These calculated values have been blurred a little, so none is exact

## wurtzite AlN, Si_{Al}-Va_{Al} pair
approximate HSE06 results
(0/-) CTL below the CBM: 3.7 eV

## monoclinic HfO2 [P21/c], Al on Hf's site next to interstitial Cu
approximate HSE06 results
binding energy Eb for (Al_{Hf}-Cu_{i}) (q = +2) from Al_{Hf} (q = 0) + Cu_{i} (q = +2) (positive if bound): 1.61 eV